Machine-learning estimates, not calculations

formula, method, remark, work of separation [J/m2]
rhombohedral CrI3(0001) with an AlB2-type YSi2(11-20) overlayer, ML-estimated r²SCAN+rVV10, this method failed a lab check: work of separation, 0.58
Cmcm ScGe(010) on F-43m CuBr(110), ML-estimated r²SCAN+rVV10, this method failed a lab check: work of separation, 1.12
hexagonal TaB2(0001) with a monoclinic TaTe2(20-1) overlayer, ML-estimated r²SCAN+rVV10, -, 1.58
Tl(0001) on La2O3(0001) (A-type sesquioxide structure), ML-estimated r²SCAN+rVV10, this method failed a lab check: a work of adhesion's change between two substrates, 0.46
bcc Ta(110) with a cubic TbHg(110) overlayer, ML-estimated r²SCAN+rVV10, -, 3.03
Pm-3m TiRu(111) on Pnma SrCaSn(001), ML-estimated r²SCAN+rVV10, this method failed a lab check: work of separation, 2.24
zinc-blende ZnTe(110) with a bcc Cr(100) overlayer, ML-estimated r²SCAN+rVV10, this method failed a lab check: work of separation, 1.31
cubic PdCu3(111) with a cubic LaB6(111) overlayer, ML-estimated r²SCAN+rVV10, -, 2.27
antifluorite K2S(110) with a rock-salt ThSe(100) overlayer, ML-estimated r²SCAN+rVV10, this method failed a lab check: work of separation, 0.47
PbFCl-type LaSF(001) with a palmierite-type Ba3P2O8(0001) overlayer, ML-estimated r²SCAN+rVV10, -, 0.3
hexagonal GaN(11-20) with a spinel MgIn2S4(100) overlayer, ML-estimated r²SCAN+rVV10, -, 0.89
tetragonal HfSiS(001) with a hexagonal ZrB2(11-20) overlayer, ML-estimated r²SCAN+rVV10, -, 1.36
α-BiNbO4(100) with a tetragonal Zr3GeO8(101) overlayer, ML-estimated r²SCAN+rVV10, -, 1.8
tetragonal CsAuCl3(001) with a fcc Pt(100) overlayer, ML-estimated r²SCAN+rVV10, this method failed a lab check: work of separation, 0.45
P213 PtAl(110) on Ia-3 Sc2O3(110), ML-estimated r²SCAN+rVV10, this method failed a lab check: work of separation, 2.13
orthorhombic BiInO3(110) with a tetragonal Sr2Nb5O9(001) overlayer, ML-estimated r²SCAN+rVV10, this method failed a lab check: work of separation, 1.16